Machine-learning estimates, not calculations

Calculations on Sn on Hf's site next to interstitial O in HfO2 in Pca21 with surrogate HSE06 yield a binding energy (positive if they attract) (Sn_Hf(0) + O_i(-2) → Sn_Hf–O_i(-2)) of 0.2 eV.